Surrogate-model predictions

crystalline InGaZnO4, with Ga and Zn ordered in rows, Ti replacing a Ga atom paired with Zr on the Ga site; ML-HSE06; fixed-charge binding energy (q = +2): -0.16 eV